Estimated by a model fitted to DFT

a Ru (10-10) (P63/mmc)/NbB (001) (Cmcm) stack was studied in ML-estimated r²SCAN+rVV10, where its work of separation equals 6.23 J/m².

a TiB (210) (Pnma)/NaCl (100) (Fm-3m) stack was studied in ML-estimated r²SCAN+rVV10 (remark: this method failed a lab check: work of separation), where its work of separation equals 0.63 J/m².

Within ML-estimated r²SCAN+rVV10, Be (0001) on a TiSi-ended Ti5Si3 (10−11) (Mn5Si3 type) substrate (remark: this method has passed no lab check, and failed one on pairs that react) is found to have a work of separation of 2.6 J/m².

a CrSb (10-10) (P63/mmc)/K2SnCl6 (110) (Fm-3m) stack was studied in ML-estimated r²SCAN+rVV10 (remark: this method failed a lab check: work of separation), where its work of separation equals 0.66 J/m².

a WC (11-20) (P-6m2)/FeNi3 (111) (Pm-3m) stack was studied in ML-estimated r²SCAN+rVV10, where its work of separation equals 4.26 J/m².

Within ML-estimated r²SCAN+rVV10, a TmMg (100) (Pm-3m)/MnIr (112) (P4/mmm) stack is found to have a work of separation of 3.57 J/m².

Within ML-estimated r²SCAN+rVV10, Au (001) on a MgF2 (110) (rutile type) substrate (remark: this method failed a lab check: a work of adhesion's change between two substrates) is found to have a work of separation of 0.53 J/m².

Within ML-estimated r²SCAN+rVV10, a Ba2ZrO4 (001) (I4/mmm)/Ca4Bi2O (001) (I4/mmm) stack is found to have a work of separation of 0.63 J/m².

a TmTl (110) (Pm-3m)/ScAlO3 (001) (Pnma) stack was studied in ML-estimated r²SCAN+rVV10 (remark: this method failed a lab check: work of separation), where its work of separation equals 2 J/m².

Ag (111) on a C-ended Ti3AlC (001) (antiperovskite type) substrate was studied in ML-estimated r²SCAN+rVV10 (remark: this method has passed no lab check, and failed one on pairs that react), where its work of separation equals 2.06 J/m².

Within ML-estimated r²SCAN+rVV10, a TaP (103) (I41md)/Nb3Au (110) (Pm-3n) stack is found to have a work of separation of 4.07 J/m².

Within ML-estimated r²SCAN+rVV10, W (110) on an In2O3 (11−20) (corundum structure) substrate (remark: this method failed a lab check: a work of adhesion's change between two substrates) is found to have a work of separation of 3.2 J/m².

a NbN (10-10) (P-6m2)/Ni2B (101) (I4/mcm) stack was studied in ML-estimated r²SCAN+rVV10, where its work of separation equals 2.49 J/m².

Within ML-estimated r²SCAN+rVV10, a RbNdSe2 (10-14) (R-3m)/BeO (11-20) (P63mc) stack is found to have a work of separation of 0.47 J/m².

Within ML-estimated r²SCAN+rVV10, R-3m LiCoO2(10-14) on Pmc21 ScAlN2(100) [wurtzite (11-20)] is found to have a work of separation of 1.57 J/m².

Within ML-estimated r²SCAN+rVV10, a RuAl (111) (Pm-3m)/FePt (100) (P4/mmm) stack is found to have a work of separation of 5.23 J/m².